ML-r2SCAN+rVV10 predicts that amorphous Si54P27Ta19 oxynitride with 47% N (remark: a learned potential made the glass) has a formation energy of -1.9 eV/atom.
ML-r2SCAN+rVV10 predicts that a-SiN:H (66 at.% Si, 16 at.% N and 18 at.% H, 2.318 g/cm3) (remark: a learned potential made the glass) has a formation energy of -0.1 eV/atom.
ML-r2SCAN+rVV10 gives a-TaSiH (atomic ratio Ta:Si:H = 77:9:14, 2.265 g/cm3) (remark: a learned potential made the glass) a formation energy of 0.1 eV/atom.
ML-r2SCAN+rVV10 predicts that a-Ti–Si–La–O (22.8 at.% Ti, 7.5 at.% Si, 3.7 at.% La and 66 at.% O) (remark: a learned potential made the glass) has a formation energy of -3.3 eV/atom.
ML-r2SCAN+rVV10 predicts that a-Al–Si–Ti–O (26.4 at.% Al, 6.4 at.% Si, 4.9 at.% Ti and 62.3 at.% O) (remark: a learned potential made the glass) has a formation energy of -3.2 eV/atom.
ML-r2SCAN meta-GGA predicts that CrCoAlB amorphous alloy (atomic ratio Cr:Co:Al:B = 53:32:3:12) (remark: a learned potential made the glass) has a formation energy of 0.3 eV/atom.
ML-r2SCAN+rVV10 predicts that a-Nb–O–N (33.7 at.% Nb, 30.5 at.% O and 35.8 at.% N) (remark: a learned potential made the glass) has a formation energy of -1.9 eV/atom.
ML-r2SCAN+rVV10 gives amorphous Fe45Al40Mg15 oxide (remark: a learned potential made the glass) a formation energy of -2.7 eV/atom.
ML-r2SCAN+rVV10 predicts that a-Si–Li–Ba–O (22.7 at.% Si, 10.3 at.% Li, 8.2 at.% Ba and 58.8 at.% O) (remark: a learned potential made the glass) has a formation energy of -3.0 eV/atom.
ML-r2SCAN+rVV10 gives amorphous Hf71Y29 oxynitride with 18% N (remark: a learned potential made the glass) a formation energy of -3.4 eV/atom.
ML-r2SCAN+rVV10 predicts that a-Hf–Al–O (30.2 at.% Hf, 3.7 at.% Al and 66 at.% O) (remark: a learned potential made the glass) has a formation energy of -3.7 eV/atom.
ML-r2SCAN+rVV10 predicts that a-Zr–Si–O–N (27.3 at.% Zr, 10.6 at.% Si, 34.8 at.% O and 27.3 at.% N) (remark: a learned potential made the glass) has a formation energy of -2.6 eV/atom.
ML-r2SCAN+rVV10 gives amorphous Zr87As8Ga5 oxide (remark: a learned potential made the glass) a formation energy of -3.4 eV/atom.
ML-r2SCAN+rVV10 gives a-InSbSe (atomic ratio In:Sb:Se = 4:22:74) (remark: a learned potential made the glass) a formation energy of -0.1 eV/atom.
ML-r2SCAN+rVV10 gives a-Si–P–Zr–O (15.4 at.% Si, 11.6 at.% P, 4.4 at.% Zr and 68.6 at.% O) (remark: a learned potential made the glass) a formation energy of -2.8 eV/atom.
ML-r2SCAN meta-GGA predicts that amorphous Zr66Fe23Nb11 (remark: a learned potential made the glass) has a formation energy of 0.1 eV/atom.